Properties predicted by machine learning (not simulated directly):

[ML-r2SCAN+rVV10 shifted to the HSE06 gap] C4H6PdO5 (#31): refractive index at long wavelengths = 1.69